Estimated by a model fitted to DFT

[ML-predicted DFT (r2SCAN)] SiC (P63mc), migration of the Hf(C)–Va(C) pair, 4H, q = -2: migration barrier = 4.33 eV
[ML-predicted hybrid DFT (HSE06)] monoclinic HfO2 (P21/c), In on Hf's site next to Na on Hf's site (remark: shallow levels aren't counted): (2-/4-) defect level above the top of the valence band = 2.06 eV